Estimated by a model fitted to DFT

Crystal; Case; Functional; Remark; Result
silicon; carbon in place of one silicon atom paired with interstitial manganese; estimated HSE06; shallow levels aren't counted; +1/0 level below the conduction band minimum 0.3 eV
α-Al2O3; single Lu atom replacing Al as a nearest neighbour of the O interstitial; surrogate HSE06; shallow levels aren't counted; charge transition level (+2/+1) below the conduction band minimum 7.88 eV